{"formula": "a-Zn42As16Sb6Se36", "xc": "ML-r²SCAN+rVV10", "remark": "a learned potential made the glass", "Young's modulus [GPa]": 42.2}
{"formula": "a-Ge17Te17S66", "xc": "ML-r²SCAN+rVV10", "remark": "a learned potential made the glass", "Young's modulus [GPa]": 13.8}
{"formula": "amorphous 69.9SiO2·20.5Ga2O3·9.6ZnO", "xc": "ML-r²SCAN+rVV10", "remark": "a learned potential made the glass", "Young's modulus [GPa]": 67}
{"formula": "a-Bi0.51Al0.49O0.93N0.38", "xc": "ML-r²SCAN+rVV10", "remark": "a learned potential made the glass", "Young's modulus [GPa]": 85}
{"formula": "a-Si68C32 (2.157 g/cc)", "xc": "ML-r²SCAN+rVV10", "remark": "a learned potential made the glass", "Young's modulus [GPa]": 118}
{"formula": "amorphous 47In2O3·42.4ZnO·4.5Al2O3·6.1SnO2", "xc": "ML-r²SCAN+rVV10", "remark": "a learned potential made the glass", "Young's modulus [GPa]": 107}
{"formula": "amorphous Ti57Co22Si21 oxide", "xc": "ML-r²SCAN+rVV10", "remark": "a learned potential made the glass", "Young's modulus [GPa]": 98}
{"formula": "amorphous 49ZrO2·43HfO2·8SiO2", "xc": "ML-r²SCAN+rVV10", "remark": "a learned potential made the glass", "Young's modulus [GPa]": 137}
{"formula": "amorphous N20B60Si20 at 2.561 g/cm³", "xc": "ML-r²SCAN+rVV10", "remark": "a learned potential made the glass", "Young's modulus [GPa]": 243}
{"formula": "a-Si0.46Y0.4B0.14O0.659N0.714", "xc": "ML-r²SCAN+rVV10", "remark": "a learned potential made the glass", "Young's modulus [GPa]": 122}
{"formula": "amorphous 69TiO2·20WO3·11ZrO2", "xc": "ML-r²SCAN+rVV10", "remark": "a learned potential made the glass", "Young's modulus [GPa]": 96}
{"formula": "a-Si0.75La0.13B0.12O0.077N1.199", "xc": "ML-r²SCAN+rVV10", "remark": "a learned potential made the glass", "Young's modulus [GPa]": 194}
{"formula": "a-In21As45Se34", "xc": "ML-r²SCAN+rVV10", "remark": "a learned potential made the glass", "Young's modulus [GPa]": 30.3}
{"formula": "amorphous Mo oxynitride with 40% N", "xc": "ML-r²SCAN+rVV10", "remark": "a learned potential made the glass", "Young's modulus [GPa]": 111}
{"formula": "Co48Fe21Ta18Nb13 amorphous alloy", "xc": "ML-r²SCAN", "remark": "a learned potential made the glass; the modulus is about 15% above a fully relaxed glass's", "Young's modulus [GPa]": 156}
{"formula": "amorphous 79.5SiO2·11.4P2O5·9Y2O3", "xc": "ML-r²SCAN+rVV10", "remark": "a learned potential made the glass", "Young's modulus [GPa]": 64}
{"formula": "a-As28Se29S43", "xc": "ML-r²SCAN+rVV10", "remark": "a learned potential made the glass", "Young's modulus [GPa]": 13.0}
{"formula": "amorphous 58TiO2·42GeO2", "xc": "ML-r²SCAN+rVV10", "remark": "a learned potential made the glass", "Young's modulus [GPa]": 84}
{"formula": "amorphous 54.7SnO2·33.5GeO2·11.7Al2O3", "xc": "ML-r²SCAN+rVV10", "remark": "a learned potential made the glass", "Young's modulus [GPa]": 116}
{"formula": "amorphous La66Ni17Si17 oxynitride with 15% N", "xc": "ML-r²SCAN+rVV10", "remark": "a learned potential made the glass", "Young's modulus [GPa]": 81}
{"formula": "amorphous Zr78Al11Ti11 oxide", "xc": "ML-r²SCAN+rVV10", "remark": "a learned potential made the glass", "Young's modulus [GPa]": 140}
{"formula": "amorphous C19B40N32Ge9 at 2.803 g/cm³", "xc": "ML-r²SCAN+rVV10", "remark": "a learned potential made the glass", "Young's modulus [GPa]": 337}
{"formula": "Ta57Ti43 amorphous alloy (2.977 g/cc)", "xc": "ML-r²SCAN+rVV10", "remark": "a learned potential made the glass", "Young's modulus [GPa]": 165}
{"formula": "a-Ge41Sb35Se24", "xc": "ML-r²SCAN+rVV10", "remark": "a learned potential made the glass", "Young's modulus [GPa]": 39.0}